Estimates for ideal, clean interfaces

- cubic TaIr$_3$(100)/hexagonal YB$_2$(10$\bar{1}$0) stack: ML-estimated r2SCAN+rVV10 separation work 6.28 J/m^2
- Cmcm ZrGe2(021) on I4/mmm Bi2O2Te(103): ML-estimated r2SCAN+rVV10 (remark: this method failed a lab check: work of separation) separation work 1.29 J/m^2
- rhombohedral MoB$_2$(10$\bar{1}$4)/rhombohedral Bi(0001) stack: ML-estimated r2SCAN+rVV10 separation work 1.05 J/m^2
- V(110)/N-ended ε-TaN-structured TaN(11$\bar{2}$1) interface: ML-estimated r2SCAN+rVV10 (remark: this method has passed no lab check, and failed one on pairs that react) ideal work of separation (W$_{sep}$) 4.8 J/m^2
- P-6m2 WC(10-11) on Fm-3m CeO2(111): ML-estimated r2SCAN+rVV10 (remark: this method failed a lab check: work of separation) separation work 2.64 J/m^2
- cubic ZrN(100)/orthorhombic Pd$_3$B(001) stack: ML-estimated r2SCAN+rVV10 separation work 2.61 J/m^2
- MAX-phase Ti$_2$AlN(0001)/trigonal NiTe$_2$(0001) stack: ML-estimated r2SCAN+rVV10 separation work 2.99 J/m^2
- orthorhombic V$_3$B$_4$(001)/orthorhombic VB(111) stack: ML-estimated r2SCAN+rVV10 separation work 4.96 J/m^2
- Pm-3n Nb3Pt(111) on Fm-3m HfO2(111): ML-estimated r2SCAN+rVV10 (remark: this method failed a lab check: work of separation) separation work 2.03 J/m^2
- hexagonal CdSe(0001)A/hexagonal WS$_2$(0001) stack: ML-estimated r2SCAN+rVV10 separation work 0.24 J/m^2
- cubic LaPt$_2$(110)/hexagonal HfB$_2$(10$\bar{1}$1) stack: ML-estimated r2SCAN+rVV10 separation work 3.22 J/m^2
- orthorhombic W$_2$C(010)/hexagonal MgTe(10$\bar{1}$0) stack: ML-estimated r2SCAN+rVV10 (remark: this method failed a lab check: work of separation) separation work 1.78 J/m^2
- hexagonal Zr(10$\bar{1}$0)/tetragonal ZnSiAs$_2$(110) stack: ML-estimated r2SCAN+rVV10 (remark: this method failed a lab check: work of separation) separation work 2.94 J/m^2
- cubic CoSi$_2$(110)/orthorhombic PtF$_4$(010) stack: ML-estimated r2SCAN+rVV10 (remark: this method failed a lab check: work of separation) separation work 3.43 J/m^2
- orthorhombic Pd$_2$B(101)/orthorhombic AlInN$_2$(100) [wurtzite (11-20)] stack: ML-estimated r2SCAN+rVV10 (remark: this method failed a lab check: work of separation) separation work 2.09 J/m^2
- hexagonal V$_2$AlC(10$\bar{1}$0)/tetragonal CdGeAs$_2$(110) stack: ML-estimated r2SCAN+rVV10 (remark: this method failed a lab check: work of separation) separation work 1.3 J/m^2
- cubic Fe$_3$O$_4$(100)/cubic NdSe(100) stack: ML-estimated r2SCAN+rVV10 separation work 2.46 J/m^2
- Pm-3m LiTl(110) on Pm-3m PdCu3(110): ML-estimated r2SCAN+rVV10 separation work 2.31 J/m^2
- P63/mcm Zr5Ge3(10-10) on Fd-3m ZrW2(100): ML-estimated r2SCAN+rVV10 separation work 4.59 J/m^2
- cubic KMgF$_3$(110)/tetragonal CuInSe$_2$(110) stack: ML-estimated r2SCAN+rVV10 separation work 0.74 J/m^2
- trigonal NiTe$_2$(0001)/cubic TaIr$_3$(100) stack: ML-estimated r2SCAN+rVV10 separation work 2.64 J/m^2
- orthorhombic NiSi(001)/L10 NbIr(110) stack: ML-estimated r2SCAN+rVV10 separation work 4.56 J/m^2
- Fm-3m VN(100) on I4/mmm Y2BiO2(103): ML-estimated r2SCAN+rVV10 separation work 1.29 J/m^2
- Ce(111) on MoB2(01−12) (rhombohedral MoB2 structure): ML-estimated r2SCAN+rVV10 (remark: this method has passed no lab check, and failed one on pairs that react) ideal work of separation (W$_{sep}$) 3.66 J/m^2